Machine-learning estimates, not calculations

InBi (102) (P4/nmm)/ZrSi$_{2}$ (001) (Cmcm)
functional: ML-predicted r2SCAN+rVV10
ideal work of separation (W$_{sep}$): 1 J m-2

HfIr$_{3}$ (111) (Pm-3m)/LaRh$_{2}$ (111) (Fd-3m)
functional: ML-predicted r2SCAN+rVV10
ideal work of separation (W$_{sep}$): 3.95 J m-2